Estimates, from a fitted model

For each compound: ML-estimated formation enthalpy [eV atom⁻¹]; ML-estimated θ_D [K]
Tm<sub>3</sub>ReO<sub>8</sub> = -3.2 390
Cs<sub>2</sub>SiCl<sub>6</sub> = -1.9 136
Cs<sub>2</sub>RbLuH<sub>6</sub> = -0.41 188
SrNd2O4 (space group Pnma) = -3.5 379
YCl2 = -2.3 239
CaSeO<sub>3</sub> = -2.1 381
Ba<sub>2</sub>CO<sub>3</sub> = -2.6 245
K2TeH6 = -0.28 197